Q: What does ML-r2SCAN+rVV10 give for Li<sub>5</sub>Ca<sub>2</sub>Zr [P-3m1]?
A: The heat of formation is 0.06 eV/atom.

Q: What does ML-r2SCAN meta-GGA give for Re<sub>2</sub>C [P6<sub>3</sub>/mmc]?
A: The predicted band gap is 0.00 eV.